ML-HSE06 on a learned potential's paths gives Al migration by the vacancy mechanism in C3H9AlCl2OSi [P21/c] (charge: 1, path: the easiest) a diffusion energy barrier of 1.3 eV.

ML-r²SCAN on a learned potential's paths predicts that O migration by the vacancy mechanism in HfTi3O8 [P-1] (charge: -2, path: the easiest) has a diffusion energy barrier of 0.8 eV.

ML-r²SCAN on a learned potential's paths gives vacancy-mediated Zn self-diffusion in tetragonal Ti₃Os₂Zn [P4/mmm] (path: the easiest) a diffusion energy barrier of 1.8 eV.

ML-r²SCAN on a learned potential's paths predicts that Ba diffusing interstitially in cubic Ba₁₈U₂Tl₈Pd₃O₃₄ [Fm3̄m] (ion charge: 2, path: the easiest) has a diffusion energy barrier of 1.2 eV.

ML-r²SCAN on a learned potential's paths predicts that vacancy-mediated Si self-diffusion in orthorhombic YRuSi₂ [Cmcm] (path: the easiest) has a diffusion energy barrier of 1.1 eV.

ML-r²SCAN on a learned potential's paths gives Ti migration by the vacancy mechanism in TiAuAl [F-43m] (path: the easiest) a diffusion energy barrier of 1.7 eV.

ML-r²SCAN on a learned potential's paths predicts that Au diffusing interstitially in hexagonal Hf₃Fe₂Au [P6₃/mmc] (path: the easiest) has a diffusion energy barrier of 0.6 eV.

ML-HSE06 on a learned potential's paths predicts that vacancy-mediated S self-diffusion in tetragonal Zn₃MgS₄ [I4̄2m] (ion charge: -2, path: the easiest) has a diffusion energy barrier of 1.5 eV.

ML-HSE06 on a learned potential's paths gives vacancy-mediated Ca self-diffusion in orthorhombic Ca₂HfO₄ [Pbam] (ion charge: 2, path: the easiest) a diffusion energy barrier of 0.7 eV.

ML-HSE06 on a learned potential's paths predicts that vacancy-mediated Ga self-diffusion in rhombohedral Ga₄C₃ [R3̄m] (ion charge: 3, path: the easiest) has a diffusion energy barrier of 0.8 eV.

ML-HSE06 on a learned potential's paths gives vacancy-mediated O self-diffusion in trigonal ZnO [P312] (ion charge: -2, path: the easiest) a diffusion energy barrier of 1.3 eV.

ML-HSE06 on a learned potential's paths gives S diffusing interstitially in monoclinic Li₂YBiS₄ [P2/m] (path: the easiest) a diffusion energy barrier of 0.5 eV.

ML-r²SCAN on a learned potential's paths gives vacancy-mediated O self-diffusion in rhombohedral LaY(BO₃)₂ [R3̄] (ion charge: 2, path: the easiest) a diffusion energy barrier of 0.6 eV.

ML-HSE06 on a learned potential's paths predicts that vacancy-mediated Si self-diffusion in orthorhombic Pt₃₅SiS₃₆ [Pmm2] (ion charge: 1, path: the easiest) has a diffusion energy barrier of 2.7 eV.

ML-r²SCAN+rVV10 on a learned potential's paths predicts that S migration by the vacancy mechanism in Pb5As2S8 [P-3m1] (path: the easiest) has a diffusion energy barrier of 0.8 eV.

ML-r²SCAN on a learned potential's paths gives vacancy-mediated Al self-diffusion in orthorhombic Rh₂ZnAl [Pmma] (path: the easiest) a diffusion energy barrier of 2.1 eV.

ML-r²SCAN on a learned potential's paths predicts that vacancy-mediated Sc self-diffusion in rhombohedral Sc₆CrO₁₂ [R3̄] (ion charge: 3, path: the easiest) has a diffusion energy barrier of 1.9 eV.

ML-r²SCAN on a learned potential's paths predicts that vacancy-mediated Ga self-diffusion in rhombohedral GaAlSeS [R3m] (ion charge: 1, path: the easiest) has a diffusion energy barrier of 1.1 eV.

ML-HSE06 on a learned potential's paths predicts that vacancy-mediated Te self-diffusion in monoclinic Al₆Sb₄Te₃ [Cc] (path: the easiest) has a diffusion energy barrier of 1.6 eV.

ML-HSE06 on a learned potential's paths predicts that vacancy-mediated Ca self-diffusion in orthorhombic CaSm₂B₁₀O₁₉ [Ccce] (ion charge: 2, path: the easiest) has a diffusion energy barrier of 2.8 eV.

ML-HSE06 on a learned potential's paths gives vacancy-mediated Mg self-diffusion in monoclinic Mg₈Mn₄TcN₁₁ [Cm] (ion charge: 2, path: the easiest) a diffusion energy barrier of 1.2 eV.

ML-HSE06 on a learned potential's paths predicts that Te migration by the interstitial mechanism in CdIn2Te4 [I-4] (path: the easiest) has a diffusion energy barrier of 0.5 eV.

ML-r²SCAN on a learned potential's paths predicts that Be migration by the vacancy mechanism in BeS [F-43m] (charge: 2, path: the easiest) has a diffusion energy barrier of 1.7 eV.

ML-r²SCAN on a learned potential's paths gives Mg diffusing interstitially in monoclinic Zn₂MgWO₆ [P2₁/c] (ion charge: 2, path: the easiest) a diffusion energy barrier of 1.0 eV.